Machine-learning estimates, not calculations

Calculations on Na_Hf–V_Zr in HfZrO₄ in #7 (compositionally ordered alloy) with surrogate HSE06 hybrid DFT yield a binding energy of the complex for neutral defects (> 0 is attractive) of 1.46 eV.
With ML-estimated HSE06 hybrid DFT, we obtain for O on C's site next to S on C's site in 3C-SiC in F-43m a binding energy of the complex for (O_C–S_C)⁴⁺ from O_C²⁺ + S_C²⁺ (> 0 is attractive) of -1.75 eV.
Calculations on interstitial Fe next to interstitial vanadium (V, which isn't a vacancy) in monoclinic ZrO2 in P21/c with surrogate HSE06 hybrid DFT yield a binding energy of the complex for neutral defects (> 0 is attractive) of 0.49 eV.
Calculations on Mo_Al–Sn_Al in theta-Al₂O₃ with surrogate HSE06 hybrid DFT yield a binding energy of the complex for (Mo_Al–Sn_Al)⁰ from Mo_Al⁰ + Sn_Al⁰ (> 0 is attractive) of 0.44 eV.